Estimates for ideal, clean interfaces

CaTi2O4 (021)/Mo (110) interface by estimated r²SCAN+rVV10 => interfacial work of separation 3.66 J/m2
CuS2 (110)/Pd4Se (100) interface by estimated r²SCAN+rVV10 => interfacial work of separation 2.48 J/m2
α-W (100)/RbLaS2 (10-11) interface by estimated r²SCAN+rVV10 (remark: this method failed a lab check: work of separation) => interfacial work of separation 1.28 J/m2
Pt (111)/FeBO3 (0001) interface by estimated r²SCAN+rVV10 (remark: this method failed a lab check: work of separation) => interfacial work of separation 1.05 J/m2
Pt3Ge2 (100)/CaZnF4 (112) interface by estimated r²SCAN+rVV10 (remark: this method failed a lab check: work of separation) => interfacial work of separation 0.73 J/m2
MoO3 (100)/SrWO4 (112) interface by estimated r²SCAN+rVV10 => interfacial work of separation 0.43 J/m2
Cu3Al (001)/Ta2Si (112) interface by estimated r²SCAN+rVV10 => interfacial work of separation 3.92 J/m2
MgB-ended MgB2 (10−14) (aluminium diboride structure) covered by Sr (111) by estimated r²SCAN+rVV10 (remark: this method has passed no lab check, and failed one on pairs that react) => interfacial work of separation 1.68 J/m2